Neural-network predictions for materials that may not exist (not simulated directly)

ML-r2SCAN predicts that monoclinic Mg8IrSi2 (C2/m, No. 12) has an ε′(633 nm) of 5.7.

ML-r2SCAN gives orthorhombic Co3SiB (Cmcm, No. 63) an ε′(633 nm) of 2.0.